A fitted model's guesses for real and hypothetical materials (not simulated directly).

ML-DFT (r2SCAN) gives Sb$_{2}$SrO$_{4}$ (P4/nmm) an ε$_{elec}$ from r2SCAN of 4.18. ML-r²SCAN, quasi-harmonic to first order predicts that YAl$_{3}$N$_{4}$ (Cm) has an average linear CTE at 300 K (r2SCAN) of 4.6 ×10⁻⁶ K⁻¹. ML-DFT (r2SCAN) predicts that the Ca$_{2}$BeP$_{2}$ (112) surface (Cmc2$_{1}$) has a γ$_{surf}$ of 0.83 J m-2. ML-r²SCAN with HSE06 band edges predicts that a Se-on-F antisite defect in La(SeO$_{3}$)F (P-1) (remark: further charges may be stable) has a (0/−1) level relative to the valence band maximum of 2.60 eV. ML-r²SCAN+rVV10 with HSE06 band edges predicts that the Ca-ended orthorhombic perovskite-type calcium titanate (010)/niobium(110) interface has a φ$_{Bn}$ of 0.20 eV. ML-DFT (r2SCAN) gives amorphous 53.8Ta$_{2}$O$_{5}$–23.1PbO–23.1ZrO$_{2}$ (mol%) (remark: a learned potential made the glass) a dielectric constant κ (static) of 20.3. ML-DFT (r2SCAN) gives Ba$_{5}$RhAu$_{2}$ (I-43m) a shear modulus G of 8.6 GPa. ML-DFT (r2SCAN) predicts that YAsO$_{4}$·2H$_{2}$O (C2/c) has an ε$_{elec}$ from r2SCAN of 2.84. ML-hybrid DFT (HSE06) gives Na$_{2}$BaMo$_{2}$O$_{8}$ (C2/c) an optical dielectric constant of 2.88. ML-DFT (r2SCAN) gives Tl$_{2}$GeBr$_{6}$ (Fm-3m) an estimated band gap E$_{g}$ of 1.10 eV. ML-DFT (r2SCAN) predicts that the SnW$_{2}$ (01-11) surface (P-3m1) has a γ$_{surf}$ of 1.21 J m-2. ML-r²SCAN+rVV10 predicts that amorphous Al$_{0.53}$Zr$_{0.47}$O$_{0.85}$N$_{0.59}$ (remark: a learned potential made the glass) has a formation energy of -2.57 eV per atom. ML-DFT (r2SCAN) predicts that Y$_{3}$Ga$_{3}$Fe$_{6}$Ge$_{8}$ (P4mm) has a plasma frequency of 2.08 eV. ML-DD-r²SCANH with spin-orbit coupling predicts that NaCu$_{2}$VS$_{4}$ (Ama2) has an estimated band gap E$_{g}$ of 2.42 eV. ML-DFT (r2SCAN) gives Sr$_{3}$Nb on an a-Al$_{2}$O$_{3}$ substrate (remark: a learned potential made the glass; this method failed a lab check) an effective work function (EWF) of 3.28 eV. ML-r²SCAN+rVV10 with HSE06 band edges gives Ni on Mg's site in Ba2MgAs2 (Cmc21) (remark: further charges may be stable) a (+1/0) level relative to the valence band maximum of 0.14 eV.